{"compound": "SrCaZnSb2", "space_group": "Cmc21", "method": "ML-r2SCAN and r2SCAN+rVV10", "ε(0)": 17.8}
{"compound": "AlBO3", "space_group": "C2/c", "method": "ML-r2SCAN, with HSE06's ε∞", "ε(0)": 8.1}
{"compound": "GaGeAsS", "space_group": "P3m1", "method": "ML-r2SCAN and r2SCAN+rVV10", "ε(0)": 10.0}
{"compound": "NaBaZrTaO6", "space_group": "Cmc21", "method": "ML-r2SCAN meta-GGA", "ε(0)": 65.1}